Output of a DFT surrogate for real and hypothetical materials

ML-r²SCAN+U gives Ca₂Cr₅Gd₈O₃₀Ti₅ (P-1, #2) a hole mass of 7.8 m_e. ML-r2SCAN predicts that NbO₁₆Pa₃Pu₂Zn₂ (I-4m2, #119) has a hole mass of 5.3 m_e.